formula & space group & system & theory & result \\
\hline
Al$_2$B$_2$O$_7$Zn & Pba2 & - & ML-DFT (r2SCAN) & effective electron mass in the c direction 0.5 m0 \\
La$_4$PtSe$_3$ (lanthanum platinum selenide) & Cmmm & - & ML-r2SCAN+rVV10 & hyperbolic window width 0.00 eV \\
MgCrO$_4$ (magnesium chromium oxide) & I4$_1$/amd & (100) surface plane, from the bulk band edges & ML-DFT (r2SCAN) & electron affinity χ 6.0 eV \\
Ba$_2$GeSn$_7$ & P$\bar{4}$m2 & - & ML-DFT (r2SCAN) & density of states at the Fermi level 0.36 per eV per atom \\